Estimates, from a fitted model

Columns: ML-estimated Debye temperature θ_D [kelvin]; ML-estimated tensile modulus [GPa]
CrPt$_7$ | 265 226
Ir6Kr3Si4Tb | 281 186
Li0.3W0.05Ta0.95S2 | 265 103
YGa$_{0.97}$Mg$_{0.03}$Ge | 323 111
Mn0.9LaRh0.1O3.15 | 425 161
Li2ScPt | 272 71
ErNbAu | 223 120
Al$_3$CuSi$_2$ | 464 122
Ce$_{0.39}$Nd$_{0.61}$B$_6$ | 698 285
Rh$_3$Sb$_{14}$ | 235 97
Mg$_2$Ga$_2$S$_2$Se$_3$ | 259 56
TbGeOs | 290 176
K0.5Rb0.5I | 115 13.7
Ti$_2$AlC$_{0.54}$N$_{0.46}$ | 733 288
SrAg2GeTe4 | 150 32.7
Mo$_{0.81}$Ho$_{0.033}$Er$_{0.001}$C$_2$ | 726 377
hexagonal Pd$_{0.9405}$Ni$_{0.0495}$Te$_{0.21}$Bi$_{0.8}$ (P6$_3$/mmc) | 164 70
LaB$_2$Co$_3$ | 558 257
Nb$_3$InS$_6$ | 290 92
cubic P$_{0.054}$Ir$_{0.846}$Sb$_{0.84}$Se (P2$_1$3) | 301 190
Sc$_{0.946}$Cr$_{3.8553}$Re$_{0.0787}$Bi$_8$ | 161 60
B$_2$Fe$_2$Tb | 470 213
ZrIrB | 360 252
Ni0.04Zn0.96Cu (Pm-3m) | 312 110
CeSb$_2$Pt | 217 105
Cu$_{11}$Sn$_8$Sb$_5$ | 245 93
MnTaGe | 366 237
hexagonal Na$_6$Te$_4$Zn (P6$_3$mc) | 191 27.2
DyInS$_3$ | 262 75
Fe$_2$CS | 440 168
TbB$_2$O | 569 272
Rb$_2$AsRh | 140 23.4